Surrogate-model predictions

- Pm3̄m MgAu(111) grown on P6₃/mmc Ti₂InN(0001): estimated r²SCAN+rVV10 ideal work of separation 3.3 J/m^2